Machine-learning estimates, not calculations

tetragonal HfH₂(112)/cubic ZnGa₂O₄(110) was studied in ML-predicted r2SCAN+rVV10 (remark: this method failed a lab check: work of separation), where its separation work equals 2.26 J/m^2.
P3112 V6C5(0001) on P63/mmc C(0001) was studied in ML-predicted r2SCAN+rVV10, where its separation work equals 0.42 J/m^2.
cubic Pd₁₃Te₃(111)/hexagonal Be(101̄1) was studied in ML-predicted r2SCAN+rVV10, where its separation work equals 3.73 J/m^2.
trigonal Sm₂O₂Se(011̄1)/orthorhombic AlGaN₂(010) [wurtzite (10-10)] was studied in ML-predicted r2SCAN+rVV10, where its separation work equals 1.21 J/m^2.
tetragonal KrF₂(101)/hexagonal MoSe₂(0001) was studied in ML-predicted r2SCAN+rVV10, where its separation work equals 0.26 J/m^2.
hexagonal SrPd₅(0001)/L12 TmIn₃(111) was studied in ML-predicted r2SCAN+rVV10, where its separation work equals 3.46 J/m^2.
Pnnm Pd2B(101) on Pca21 ZrO2(210) was studied in ML-predicted r2SCAN+rVV10 (remark: this method failed a lab check: work of separation), where its separation work equals 1.77 J/m^2.
a Ca(001)/Al₂SiO₅(001) stack was studied in ML-predicted r2SCAN+rVV10 (remark: this method failed a lab check: a work of adhesion's change between two substrates), where its ideal work of separation (W_sep) equals 1.76 J/m^2.
Within ML-predicted r2SCAN+rVV10, tetragonal Pt₃Ge(112)/CsCl-type TbMg(110) is found to have a separation work of 3.99 J/m^2.
orthorhombic BaPd(111)/orthorhombic Pd₃S(110) was studied in ML-predicted r2SCAN+rVV10, where its separation work equals 2.38 J/m^2.
Within ML-predicted r2SCAN+rVV10, hexagonal PtSb(101̄0)/trigonal TiSe₂(0001) is found to have a separation work of 0.37 J/m^2.
orthorhombic CrB(111)/orthorhombic ZnGeN₂(100) was studied in ML-predicted r2SCAN+rVV10 (remark: this method failed a lab check: work of separation), where its separation work equals 2.54 J/m^2.
Within ML-predicted r2SCAN+rVV10, tetragonal WSi₂(110)/cubic FeCo(110) is found to have a separation work of 4.48 J/m^2.
P63/mmc Ho(10-10) on Pm-3m TiTc(100) was studied in ML-predicted r2SCAN+rVV10, where its separation work equals 4.06 J/m^2.
Within ML-predicted r2SCAN+rVV10, Fm-3m Rh(100) on P63/mmc Tc(0001) is found to have a separation work of 5.36 J/m^2.
orthorhombic Fe₃Al₂Si₄(010)/cubic PbF₂(111) was studied in ML-predicted r2SCAN+rVV10 (remark: this method failed a lab check: work of separation), where its separation work equals 1.41 J/m^2.